Machine-learning estimates, not calculations

compound	method	remark	work of separation [J m-2]
Cmc21 WP2(111) on Cmcm TiSi2(021)	surrogate r²SCAN+rVV10	-	2.5
film of Pd₇Se₄ (110) on Ca₄Sb₂O (001)	surrogate r²SCAN+rVV10	this method failed a lab check: work of separation	1.6
film of VRh₃ (100) on barium stannate (100)	surrogate r²SCAN+rVV10	this method failed a lab check: work of separation	2.8
film of beryllium sulfide (110) on selenium (101̄0)	surrogate r²SCAN+rVV10	-	0.3
film of niobium digermanide (101̄0) on palladium (111)	surrogate r²SCAN+rVV10	-	3.8
Al₃Sc (111)/N-terminated ditantalum nitride (0001)	surrogate r²SCAN+rVV10	this method has passed no lab check, and failed one on pairs that react	3.1
Pmmn RuB2(100) on Pm-3m ScPt3(111)	surrogate r²SCAN+rVV10	-	3.7
film of zirconium (101̄1) on thorium monophosphide (100)	surrogate r²SCAN+rVV10	-	2.4
film of dihafnium silicide (001) on zirconium (101̄0)	surrogate r²SCAN+rVV10	-	3.6
film of nickel disilicide (111) on FeNi (101)	surrogate r²SCAN+rVV10	-	3.5
film of iron platinum (001) on lutetium (0001)	surrogate r²SCAN+rVV10	-	4.4
film of HfW₂ (111) on beryllium fluoride (101̄0)	surrogate r²SCAN+rVV10	this method failed a lab check: work of separation	1.3
film of Pd₃S (111) on tungsten trioxide (001)	surrogate r²SCAN+rVV10	this method failed a lab check: work of separation	0.7
cerium (001)/rutile-type germanium dioxide (110)	surrogate r²SCAN+rVV10	this method failed a lab check: a work of adhesion's change between two substrates	2.8
film of V₃B₄ (110) on niobium tetratelluride (100)	surrogate r²SCAN+rVV10	-	1.3
film of gold (110) on hafnium digermanide (010)	surrogate r²SCAN+rVV10	-	2.5
P-43m Cu3TaTe4(100) on I-42d AgGaS2(101)	surrogate r²SCAN+rVV10	-	0.6
film of chromium dioxide (100) on scandium phosphate (100)	surrogate r²SCAN+rVV10	this method failed a lab check: work of separation	0.7
film of Ti₃InN (110) on c-BN (110)	surrogate r²SCAN+rVV10	this method failed a lab check: work of separation	2.6
film of zirconium silicon sulfide (001) on beryllium (101̄0)	surrogate r²SCAN+rVV10	-	1.1
rhodium (001)/magnesium fluoride (100)	surrogate r²SCAN+rVV10	this method failed a lab check: a work of adhesion's change between two substrates	0.6
film of tellurium dioxide (110) on niobium pentoxide (111)	surrogate r²SCAN+rVV10	-	0.9
I41md NbAs(001) on I4/m Nb4N5(100)	surrogate r²SCAN+rVV10	-	3.3
film of Ca₃SnO (110) on neodymium oxyselenide (011̄1)	surrogate r²SCAN+rVV10	-	0.8